# A fitted model's guesses for known or invented materials

ML-DFT-r2SCAN predicts that YScV2Si2 (space group P3m1) has a v$_{t}$ of 3.71 km/s.
ML-DFT-r2SCAN gives monoclinic O$_{6}$SrWZn$_{2}$ (space group P2$_{1}$/c) a v$_{t}$ of 2.78 km/s.
ML-DFT-r2SCAN gives rhombohedral Al$_{8}$TaY$_{3}$ (space group R3m) a v$_{t}$ of 4.08 km/s.
ML-r2SCAN+U predicts that CuMg4O5 (space group I4/mmm) has a v$_{t}$ of 5.18 km/s.
ML-DFT-r2SCAN gives Lu20Cu3Ag2Sn5S10 (space group Pmma) a v$_{t}$ of 2.36 km/s.
ML-DFT-r2SCAN predicts that hexagonal GaN$_{2}$SnZr$_{4}$ (space group P$\bar{6}$m2) has a v$_{t}$ of 3.47 km/s.
ML-DFT-r2SCAN predicts that tetragonal NiPdSi$_{2}$Sr$_{6}$ (space group I4mm) has a v$_{t}$ of 1.99 km/s.
ML-DFT-r2SCAN predicts that Lu4TiMg5 (space group P4/mmm) has a v$_{t}$ of 2.27 km/s.